Estimated by a model fitted to DFT

{"formula": "ScNi2(110)/Ir(111)", "xc": "ML-predicted r²SCAN+rVV10", "work of separation [J/m²]": 4.9}
{"formula": "I4/m Ti5Se4(110) on Pm-3n Mo3Ge(100)", "xc": "ML-predicted r²SCAN+rVV10", "work of separation [J/m²]": 2}
{"formula": "R-3m Ti5Al2C3(0001) on Fd-3m ScNi2(111)", "xc": "ML-predicted r²SCAN+rVV10", "work of separation [J/m²]": 4.5}
{"formula": "Cu(001) deposited on Si-terminated A15-type V3Si(111)", "xc": "ML-predicted r²SCAN+rVV10", "remark": "this method has passed no lab check, and failed one on pairs that react", "work of separation [J/m²]": 3.3}
{"formula": "Pm-3m BaNbO3(100) on Fm-3m Ni(100)", "xc": "ML-predicted r²SCAN+rVV10", "work of separation [J/m²]": 2.9}
{"formula": "Co2MnGe(100)/SrF2(110)", "xc": "ML-predicted r²SCAN+rVV10", "remark": "this method failed a lab check: work of separation", "work of separation [J/m²]": 0.7}
{"formula": "ZrIr3(110)/Ir(100)", "xc": "ML-predicted r²SCAN+rVV10", "work of separation [J/m²]": 5.9}
{"formula": "LaZn(111)/BeF2(10-10)", "xc": "ML-predicted r²SCAN+rVV10", "remark": "this method failed a lab check: work of separation", "work of separation [J/m²]": 0.9}
{"formula": "AlB2(10-11)/NdGa2(10-11)", "xc": "ML-predicted r²SCAN+rVV10", "work of separation [J/m²]": 2.4}
{"formula": "VB(010)/LaOS(110)", "xc": "ML-predicted r²SCAN+rVV10", "remark": "this method failed a lab check: work of separation", "work of separation [J/m²]": 2.5}
{"formula": "Pd(111) deposited on B-terminated aluminium diboride-type VB2(0001)", "xc": "ML-predicted r²SCAN+rVV10", "remark": "this method has passed no lab check, and failed one on pairs that react", "work of separation [J/m²]": 4.1}
{"formula": "cubic La(100)/CoGe(001)", "xc": "ML-predicted r²SCAN+rVV10", "work of separation [J/m²]": 3.6}
{"formula": "Co2MnGe(111)/MgCl2(0001)", "xc": "ML-predicted r²SCAN+rVV10", "remark": "this method failed a lab check: work of separation", "work of separation [J/m²]": 0.3}
{"formula": "PdGe(011)/Ru(10-10)", "xc": "ML-predicted r²SCAN+rVV10", "work of separation [J/m²]": 3.4}
{"formula": "Pnma TiSi(210) on R-3m B(01-12)", "xc": "ML-predicted r²SCAN+rVV10", "remark": "this method failed a lab check: work of separation", "work of separation [J/m²]": 3.4}
{"formula": "Nb5B6(010)/WSi2(101)", "xc": "ML-predicted r²SCAN+rVV10", "work of separation [J/m²]": 4.2}